Estimates, from a fitted model

ML-estimated bulk modulus B [gigapascals]:
SrW2 is 110
Nd$_2$SiS$_5$ is 67
Sn(Cu3O4)2 is 130
NaV(TiO3)2 is 140
Sr$_3$As$_2$S$_8$ is 36
Fe(ClO3)3 is 23
Al$_7$Ca$_3$IO$_{13}$ is 90
Zn2Mo2.92W0.08O8 is 170
Ca$_2$H$_4$S$_9$V$_2$ is 31
FeCoRuMo is 240
OsNa$_2$N$_4$ is 43